* monoclinic Al1 O5 Sr1 V1 (C2/c): ML-r2SCAN highest zone-centre LO frequency 940 1/cm
* orthorhombic Ba2 Ga1 O5 Y1 (Cmc21): ML-r2SCAN highest zone-centre LO frequency 648 1/cm
* orthorhombic Se2 Sn1 Sr1 (Pmc21): ML-r2SCAN+rVV10 highest zone-centre LO frequency 214 1/cm
* orthorhombic Ba1 La2 Se4 (Pnma): ML-r2SCAN+rVV10 highest zone-centre LO frequency 214 1/cm
* triclinic Mn1 Mo6 O33 Sn11 (P-1): ML-r2SCAN highest zone-centre LO frequency 794 1/cm
* tetragonal Ga3 N4 Y1 (I4/mmm): ML-r2SCAN highest zone-centre LO frequency 688 1/cm
* cubic nickel gallium oxide (Fd-3m): ML-r2SCAN highest zone-centre LO frequency 677 1/cm
* orthorhombic Hg1 O4 Te1 (Cmcm): ML-r2SCAN highest zone-centre LO frequency 827 1/cm
* Hf2(BO4)(AsO4) (I-4): ML-r2SCAN highest zone-centre LO frequency 1088 1/cm
* rhombohedral In1 O12 Rh4 Y3 (R3): ML-r2SCAN highest zone-centre LO frequency 650 1/cm
* orthorhombic ordered Ba0.75Sr0.25S (Cmmm): ML-r2SCAN+rVV10 highest zone-centre LO frequency 267 1/cm
* monoclinic P1 Pt1 S4 Sb1 (P21/m): ML-r2SCAN+rVV10 highest zone-centre LO frequency 574 1/cm
* tetragonal dizinc titanate (P4322): ML-r2SCAN highest zone-centre LO frequency 726 1/cm
* Rb2Li2Fe4S7 (C2221): ML-r2SCAN highest zone-centre LO frequency 425 1/cm
* Sr4HfSb4 (P42/nmc): ML-r2SCAN+rVV10 highest zone-centre LO frequency 198 1/cm
* orthorhombic Mg1 S4 Ta2 (Pnnm): ML-r2SCAN highest zone-centre LO frequency 413 1/cm